A fitted model's guesses for known or invented materials (not calculations).

- amorphous Hf14.3Zr9.9Ti5.8La4.1O66: ML-r²SCAN+rVV10 (remark: a learned potential made the glass) per-atom formation energy -3.67 eV atom⁻¹
- Mg/AlSb(001) interface: ML-r²SCAN specific interface energy γi 0.19 J m-2
- amorphous Si24.6Y8.8Ta3.3O48.8N14.6: an ML model of a learned potential density 3.76 g cm⁻³
- Au(110)–ML PtSe2 interface: ML-r²SCAN+rVV10 unrelaxed W_sep 0.95 J m-2
- ordered Zr0.8Ti0.2C (No. 87): ML-r²SCAN ωp 3.24 eV
- Ag4InSi (No. 2): ML-r²SCAN estimated band gap Eg 0.00 eV
- amorphous Ge31Sb19Se50: ML-r²SCAN (remark: a learned potential made the glass) low-frequency dielectric constant 21.8
- CaTe2O5 (No. 14): ML-r²SCAN ε∞ 3.61
- Pb(111) on NaTaO3(001) (orthorhombic perovskite structure): ML-r²SCAN+rVV10 with HSE06 band edges n-SBH 0.13 eV
- Y2Ir2In (C2/c): ML-r²SCAN estimated band gap Eg 0.00 eV
- LaBF4 (Pnma): ML-DD-r²SCANH with spin-orbit coupling estimated band gap Eg 7.23 eV
- Sn0.8Al0.2O1.9/GaN interface: ML-r²SCAN with hybrid band edges (remark: a learned potential made the glass; this method failed a lab check) conduction band offset (insulator minus the semiconductor) -0.83 eV
- SrGa3Al4 (No. 123): ML-r²SCAN formation energy -0.28 eV atom⁻¹
- RuSnF5 (No. 61): ML-r²SCAN+rVV10 formation energy -2.13 eV atom⁻¹
- Hf2Rh3In (No. 164), (0001) slab: ML-RPBE RPBE adsorption energy of H -0.16 eV
- Ca2Al5CuP2S14 (P1): ML-r²SCAN+rVV10 (remark: without LO-TO splitting) top zone-centre optical mode 564 cm^-1
- Y2Cu3Si (No. 194), Cu_Si + Si_Cu antisite pair, charge: 0: ML-r²SCAN defect formation energy E_form of a closely spaced antisite pair 0.79 eV
- Zr2Ti2SiGe3 (Pmma): ML-r²SCAN estimated band gap Eg 0.00 eV
- BeZnSi2P4 (No. 121), zinc antisite on the phosphorus site (Zn(P)): ML-DD-RSH-CAM (remark: further charges may be stable) acceptor ionization energy (-1/0) 1.34 eV
- Pnnm CaCl2(010) on Im-3 IrAs3(110), fit 3: ML-r²SCAN+rVV10 (remark: this method failed a lab check) work of separation 0.53 J m-2
- amorphous silicon-nitrogen-oxygen-hydrogen (73 at.% Si, 15 at.% N, 4 at.% O and 8 at.% H, ρ = 2.529 g/cm³): ML-r²SCAN+rVV10 (remark: a learned potential made the glass) Young modulus 129 GPa
- K2Cr3O10 (No. 14): ML-HSE06 estimated band gap Eg 3.73 eV
- Ca2TiO4 (No. 14), substitutional aluminum impurity at the titanium site (Al(Ti)): ML-DD-RSH-CAM (remark: further charges may be stable) acceptor ionization energy (-1/0) 2.55 eV
- Ca2In2As2Se (No. 33): ML-HSE06 estimated band gap Eg 1.12 eV